1. C20H32CoN6O12 (P-1): ML-r2SCAN+rVV10 mean lattice thermal conductivity with one isotope of each element at 300 K by the Boltzmann equation in r2SCAN 1.97 W/(m K)
2. a-GeSbTeS (atomic ratio Ge:Sb:Te:S = 23:8:44:25): ML-r2SCAN+D3 (remark: a learned potential made the glass) predicted gap without tail states 1.21 eV
3. La3ScAl2O9 (P-3c1): ML-r2SCAN electronic permittivity 4.50
4. Al3GaCu2Te4S3 (P-4), Te vacancy hopping, ion charge: -2, path: the easiest: ML-r2SCAN on a learned potential's paths migration barrier 1.21 eV
5. SrVNi3AgF12 (P-1): ML-r2SCAN+U mean electron effective mass 22.2 electron masses
6. (2-1-14)-oriented Ru6OV surface (P-31c): ML-r2SCAN work function 4.76 eV
7. (001)-oriented NbSe2Br2 surface (C2/m): ML-r2SCAN+rVV10 ionization potential 5.51 eV
8. PdYCu (P-62m): ML-r2SCAN formation energy -0.58 eV per atom
9. CaYNiF7 (P31m), Ni migration by the interstitial mechanism, charge: 1, path: the easiest: ML-r2SCAN+U on a learned potential's paths migration barrier 1.24 eV
10. amorphous La71Si29 oxynitride with 30% N: ML-r2SCAN (remark: a learned potential made the glass) formation energy -2.79 eV/atom
11. Ga8SbAs7 (F-43m): ML-r2SCAN electronic permittivity 12.4
12. Rh on 3C-SiC(110): ML-r2SCAN interface energy 0.71 J/m²
13. P-6m2 NbN(10-10) on P63mc ZnS(10-10) [4H polytype]: ML-r2SCAN+rVV10 with HSE06 band edges (remark: this method failed a lab check) electron barrier 2.38 eV
14. SbB7O12 (P1): ML-r2SCAN shear modulus 21.4 GPa
15. I4/mcm KN3(001) on I-42d ZnCN2(110): ML-r2SCAN+rVV10 with HSE06 band edges valence offset (film less substrate) -0.09 eV
16. Hg solute in Pt at 400 K: ML-r2SCAN free energy of segregation to grain boundaries -0.38 eV
17. Al3Si2As3 (Pmn2_1): ML-r2SCAN (remark: without LO-TO splitting) highest zone-center phonon frequency 455 cm⁻¹
18. trigonal PbSb2O6(10-11)/hexagonal K3As(10-11) junction: ML-r2SCAN+rVV10 with HSE06 band edges valence offset (film less substrate) -2.25 eV
19. tetragonal PbBrF(001)/cubic TiNiSn(100) junction, lattice match 2: ML-r2SCAN+rVV10 with HSE06 band edges valence offset (film less substrate) -2.71 eV
20. CeO_x-inserted amorphous SiO2/HfO2 at a cation dose of 10.9×10¹⁴ cm⁻²: ML-r2SCAN (remark: a learned potential made the glass; this method failed a lab check; the HfO2 is largely crystalline) threshold shift -0.486 V
21. (10-10)-oriented RbScMo2O8 surface (P-3m1), from the bulk band edges: ML-r2SCAN ionization potential 9.45 eV
22. (010)-oriented Ti12CoNi7Mo4 surface (Cc): ML-r2SCAN surface energy 2.32 J/m²
23. ZnCdSe (Zn fraction 0.625)/HgMgSe (Hg fraction 0.25), coherently strained to (001)-oriented ZnTe: ML-HSE06+SOC (remark: this method failed a lab check) hole barrier from the first layer into the second 0.44 eV
24. cubic BaZrO3(100) covered by cubic CrN(100): ML-r2SCAN+rVV10 (remark: this method failed a lab check) work of separation 2.72 J/m²
25. RhSbS3 (Pnma), point defect F_{S}: ML-r2SCAN with HSE06 band edges (remark: further charges may be stable) transition level above valence band (0/-1) 1.01 eV
26. Nb2WO8 (Cm): ML-r2SCAN (remark: without LO-TO splitting) highest zone-center phonon frequency 990 cm⁻¹
27. Pd2Pt (P4/mmm): ML-r2SCAN bulk modulus 210 GPa
28. Pm-3m YAg(110) on I-4 Cu2ZnGeTe4(001): ML-r2SCAN+rVV10 with HSE06 band edges (remark: this method failed a lab check) electron barrier 0.06 eV
29. Zn2Ti3Si5 (Ibam), (112) surface: ML-r2SCAN work function 4.34 eV
30. Li6Ge2PbO6 (R3): ML-HSE06 predicted band gap 2.69 eV
31. BiAs2SeBr3 (Fdd2): ML-r2SCAN+rVV10 mean electron effective mass 0.43 electron masses
32. a-GeTeSe (atomic ratio Ge:Te:Se = 12:20:68): ML-r2SCAN+rVV10 (remark: a learned potential made the glass) Young's modulus 14.5 GPa